Values estimated by a neural network for materials that may not exist

1. CoNbPt<sub>3</sub> (space group C2/c): ML-r²SCAN intraband plasma frequency 3.16 eV
2. U6Ni6Mo4Rh (space group P42/mmc): ML-r²SCAN intraband plasma frequency 1.91 eV
3. LaPt<sub>8</sub>Sc<sub>3</sub> (space group R3m): ML-r²SCAN intraband plasma frequency 3.22 eV
4. ScMn5Zn3Cr15Ir18 (space group Cmmm): ML-r²SCAN intraband plasma frequency 2.70 eV